Estimates for ideal, clean interfaces

P63/m Nb3S4 (10-10)/P2/c ScTaO4 (010) / surrogate r²SCAN+rVV10 (remark: this method failed a lab check: work of separation) / W_sep 1.15 J/m2
Li (110)/TaN-terminated Ta2N (10−11) interface / surrogate r²SCAN+rVV10 (remark: this method has passed no lab check, and failed one on pairs that react) / W_sep 2.13 J/m2
Pnma Nb2C (011)/P4/nmm LaOF (001) / surrogate r²SCAN+rVV10 (remark: this method failed a lab check: work of separation) / W_sep 1.05 J/m2
P21/c MoO2 (10-1)/Pm-3m FeNi3 (111) / surrogate r²SCAN+rVV10 / W_sep 2.04 J/m2
Pnma MoGe2 (100)/Pm-3m YMg (100) / surrogate r²SCAN+rVV10 / W_sep 3.07 J/m2
P-4m2 CdZnTe2(100) [zincblende (110)] on R-3m B6As(0001) / surrogate r²SCAN+rVV10 / W_sep 1.31 J/m2
Pnnm Zr2Se (010)/R-3m KDyS2 (0001) / surrogate r²SCAN+rVV10 (remark: this method failed a lab check: work of separation) / W_sep 0.33 J/m2
I4/mmm Rb2HgO2 (001)/Pm-3m BaZrO3 (100) / surrogate r²SCAN+rVV10 / W_sep 1.86 J/m2
F-43m LiAlSi (110)/I-42d CuAlTe2 (110) / surrogate r²SCAN+rVV10 / W_sep 1.4 J/m2
Cmce Ga (001)/Im-3m Na (110) / surrogate r²SCAN+rVV10 / W_sep 1.18 J/m2
Pbcn Rh2S3 (010)/R-3m Sr2NBr (10-14) / surrogate r²SCAN+rVV10 / W_sep 1.39 J/m2
I4/mcm W5Si3(101) on P4/mbm YB4(110) / surrogate r²SCAN+rVV10 / W_sep 3.82 J/m2
Pm-3m TiRu (110)/Pmmm KAuO2 (011) / surrogate r²SCAN+rVV10 (remark: this method failed a lab check: work of separation) / W_sep 4.12 J/m2
Fm-3m LuS (100)/P-6m2 GaSe (0001) / surrogate r²SCAN+rVV10 (remark: this method failed a lab check: work of separation) / W_sep 0.51 J/m2
Fm-3m Au (110)/I4/mcm Pt3Ge (101) / surrogate r²SCAN+rVV10 / W_sep 2.53 J/m2
Fm-3m LaTe (100)/Fm-3m SrSe (100) / surrogate r²SCAN+rVV10 (remark: this method failed a lab check: work of separation) / W_sep 0.98 J/m2
Fm-3m Pd (100)/Pm-3m FeCo (110) / surrogate r²SCAN+rVV10 / W_sep 4.19 J/m2
Fd-3m ScNi2(110) on F-43m GaAs(110) / surrogate r²SCAN+rVV10 (remark: this method failed a lab check: work of separation) / W_sep 2.55 J/m2
I4/mcm Ta2Ni (101)/Pnma CuSbS2 (001) / surrogate r²SCAN+rVV10 (remark: this method failed a lab check: work of separation) / W_sep 3.71 J/m2
R-3m LiPb (10-11)/R-3m HgIn (11-20) / surrogate r²SCAN+rVV10 / W_sep 1.11 J/m2
P42/m La2Pd2O5 (110)/Fd-3m MgAl2O4 (111) / surrogate r²SCAN+rVV10 / W_sep 2.9 J/m2
Pb (001)/MgF2 (100) interface / surrogate r²SCAN+rVV10 (remark: this method failed a lab check: a work of adhesion's change between two substrates) / W_sep 0.28 J/m2
Cmce CoGe2(110) on F-43m AlSb(110) / surrogate r²SCAN+rVV10 (remark: this method failed a lab check: work of separation) / W_sep 1.65 J/m2
Cmcm SrSn (010)/Pm-3m LaZn (100) / surrogate r²SCAN+rVV10 / W_sep 1.1 J/m2
P63/mmc Ti2AlC(0001) on Fm-3m ScAs(100) / surrogate r²SCAN+rVV10 / W_sep 3.17 J/m2
I4/m Ti5Te4 (100)/P6/mmm BaAg5 (0001) / surrogate r²SCAN+rVV10 / W_sep 0.72 J/m2
Pm-3m TiRu (100)/Cc Cu2GeSe3 (010) / surrogate r²SCAN+rVV10 (remark: this method failed a lab check: work of separation) / W_sep 3.19 J/m2
P63/mmc Ru2B3(10-12) on P63/mmc RhTe(10-11) / surrogate r²SCAN+rVV10 / W_sep 3.34 J/m2
Fm-3m Au (100)/Pm-3m ZrRu (111) / surrogate r²SCAN+rVV10 / W_sep 3.34 J/m2
Fm-3m InTe (111)/Fm-3m Pd (110) / surrogate r²SCAN+rVV10 / W_sep 2.92 J/m2
K(110) on CoSi(001) (FeSi structure) / surrogate r²SCAN+rVV10 (remark: this method has passed no lab check, and failed one on pairs that react) / W_sep 1.27 J/m2
I4/mcm W5Si3 (100)/P-3m1 Ta2C (10-10) / surrogate r²SCAN+rVV10 / W_sep 4.05 J/m2